- Mg(0001) on ZnF2(110) (rutile structure): ML-r²SCAN+rVV10 with HSE06 band edges electron injection barrier 0.60 eV
- Pr2GaSe (Cmcm): ML-r2SCAN enthalpy of formation -1.44 eV/atom
- amorphous Si-La-Ta-O-N (cation ratio Si:La:Ta = 48:48:4, N/(N+O) = 0.29): ML-r2SCAN (remark: a learned potential made the glass) estimated band gap including tail states 3.20 eV
- NiGeO3 (R-3), Ni–Ge antisite pair, charge: 0: ML-r²SCAN+U site-exchange energy for two neighboring atoms 1.82 eV
- PuZr5C3 (Cmmm), (110) surface: ML-r2SCAN workfunction 3.11 eV
- amorphous La-O-N (N/(N+O) = 0.89): ML-r²SCAN+rVV10 (remark: a learned potential made the glass) ρ 6.21 g/cm³
- Co9Ti3Si16Bi2O50 (P-1): ML-r²SCAN+U+rVV10 modulus of rigidity 39.8 GPa
- W(110) on TeO2(100) (paratellurite structure): ML-r²SCAN+rVV10 with HSE06 band edges electron injection barrier 2.03 eV
- CrNpOSe2(20-1) slab (C2/m): ML-r2SCAN specific surface energy 0.64 J/m^2
- Mg12SbTe10Br (P-4m2): ML-r²SCAN+rVV10 bulk elastic modulus 36.6 GPa
- MgCuB (Pnma), Cu–Mg antisite pair, charge: 0: ML-r2SCAN site-exchange energy for two neighboring atoms 1.33 eV
- solid solution of molybdenum in nickel at a temperature of 650 K: ML-r2SCAN ΔG_seg at grain boundaries -0.28 eV
- Tl2SrO2 (P63/mmc): ML-r²SCAN+rVV10 enthalpy of formation -1.62 eV/atom
- Cr2TiO8 (C2/m), V(O) migration, ion charge: -2, path: the easiest: ML-r²SCAN on a learned potential's paths barrier height for migration 0.79 eV
- amorphous Ni–Cu–B–H (37 at.% Ni, 17 at.% Cu, 39 at.% B and 7 at.% H, 2.250 g/cm3): ML-r²SCAN+rVV10 (remark: a learned potential made the glass) formation energy E_f 0.10 eV/atom
- amorphous Al-Hf-Zn-O-N (cation ratio Al:Hf:Zn = 45:37:18, N/(N+O) = 0.49): ML-r2SCAN (remark: a learned potential made the glass) low-frequency dielectric constant 15.8